A fitted model's guesses.

We ran ML-r²SCAN on orthorhombic intermetallic Au₂Sn in Pnma, #62 and found that its cohesive energy (E_coh) is 3.40 eV atom⁻¹. We ran ML-r²SCAN on orthorhombic MnCr₂In₄GaFe₁₈ in Pmm2, #25 and found that its cohesive energy (E_coh) is 4.00 eV atom⁻¹. When monoclinic barium tantalum rhodium selenide Ba₉TaRh₃Se₁₇ in Cm, #8 is calculated with ML-r2SCAN+rVV10, the cohesive energy (E_coh) is 4.66 eV atom⁻¹. When monoclinic Ba₂Ni₃Ge₄Ir₄Pd₄ in Pc, #7 is calculated with ML-r²SCAN, the cohesive energy (E_coh) is 5.05 eV atom⁻¹. We ran ML-r²SCAN on orthorhombic RbBe₂PH₂ in Cmcm, #63 and found that its cohesive energy (E_coh) is 3.14 eV atom⁻¹. We ran ML-r²SCAN on Sc2TiAlCu2N in P-6m2 and found that its cohesive energy (E_coh) is 4.93 eV atom⁻¹. When orthorhombic intermetallic SrBaAgIn₂ in Imm2, #44 is calculated with ML-r²SCAN, the cohesive energy (E_coh) is 2.78 eV atom⁻¹. When orthorhombic Y₂Zr₂NbInGa in Amm2, #38 is calculated with ML-r²SCAN, the cohesive energy (E_coh) is 4.79 eV atom⁻¹. We ran ML-r²SCAN on CaTc2Si2B in P4/mmm and found that its cohesive energy (E_coh) is 5.51 eV atom⁻¹. We ran ML-r²SCAN on tetragonal Sc₁₀Si₃Sn₅Se₁₂ in I4/mmm, #139 and found that its cohesive energy (E_coh) is 4.67 eV atom⁻¹. We ran ML-r²SCAN on orthorhombic scandium gallium silicide ScGaSi in Pnma, #62 and found that its cohesive energy (E_coh) is 4.42 eV atom⁻¹. When triclinic CsCu(SeO₄)₂ in P1̄, #2 is calculated with ML-r²SCAN, the cohesive energy (E_coh) is 3.53 eV atom⁻¹.